Estimated by a model fitted to DFT

YH₂(111)/Dy(0001) / ML-estimated r2SCAN+rVV10 / work of separation W_sep: 1.98 J/m2
ZrSiO₄(100)/CdSnAs₂(101) / ML-estimated r2SCAN+rVV10 / work of separation W_sep: 0.56 J/m2